| Formula | Symmetry | System | Method | Remark | Result |
|---|---|---|---|---|---|
| Ge₇H₁₃N₃ | P1̄ | - | ML-r2SCAN with spin–orbit coupling | - | spin-orbit-induced spin splitting in the conduction band 0.0 meV |
| WSc₃Cu₈ | P3m1 | - | ML-DFT-r2SCAN | - | interband imaginary permittivity ε″ at 1.25 eV 32.8 |
| Y₅Sc₂O₁₂ | Pmn2₁ | - | ML-r2SCAN+U and HSE06 | - | highest longitudinal piezoelectric charge constant d 3.2 pC/N |
| Y₂Au₃AgSn₄ | P4̄m2 | - | ML-DFT-r2SCAN | - | width of the photon-energy range with hyperbolic dispersion 0.000 eV |
| Be₃CrSe₆ | R3̄ | - | ML-DFT-r2SCAN | - | v_t 2.38 km/s |
| ScYBr3 | P-3 | interstitial N | ML-r2SCAN+rVV10, against HSE06's band edges | - | depth of the deepest CTL from the closest band edge 0.481 eV |
| ordered Mg₁.₅Zn₀.₅Se | Fd3̄m | - | ML-DFT-r2SCAN | - | reflectance at a wavelength of 450 nm 35.3 % |
| VFe₃Ge₂O₉ | C2 | - | ML-DFT-HSE06 | - | index of refraction 2.10 |
| La3Ag | Imm2 | - | ML-DFT-r2SCAN | - | rms band velocity at the Fermi level 2.67 ×10⁵ m/s |
| Bi₂S₆O₂₁ | P1̄ | N_O center | ML-r2SCAN+rVV10 with HSE06 band edges | further charges may be stable | (0/−1) CTL below the CBM 4.02 eV |
| Cs₂AgMgF₆ | P4/mmm | - | ML-DFT-r2SCAN | - | ab-plane hole mass 1.07 m0 |
| Eu(SeO₃)Cl | Pnma | - | ML-PBEsol+U | - | normal-incidence reflectance below the band gap 0.100 |
| MgAgN | Pmna | - | ML-r2SCAN with spin–orbit coupling | - | spin-splitting parameter α of the conduction band 0.0000 eV Å |
| La₆C₅ | C2/c | - | ML-DFT-r2SCAN | probably metallic, and in good metals electrons carry most of the heat | glass limit of κ_lat 0.519 W/(m K) |
| LaMgSc₂Si₄Ge₂ | Cm | - | ML-DFT-r2SCAN | - | E_coh (SOC) 4.46 eV/atom |
| SrMgZn2TeO8 | C222 | - | ML-r2SCAN+U | - | v_t 2.91 km/s |